compound	space group	case	functional	result
Ca<sub>3</sub>Mg<sub>4</sub>Cd<sub>2</sub>Bi<sub>6</sub>	No. 12	-	ML-r2SCAN	shear modulus μ 19.9 GPa
BaNbVO<sub>6</sub>	No. 149	temperature: 300 K	ML-r2SCAN	isotopically pure lattice thermal conductivity 1.84 W/m·K
Re<sub>11</sub>Co	No. 71	-	ML-r2SCAN	compression modulus 360 GPa
elemental antimony	No. 166	Pt in dilute solid solution	ML-r2SCAN+rVV10	heat of solution ΔH<sub>sol</sub> from the pure element 0.11 eV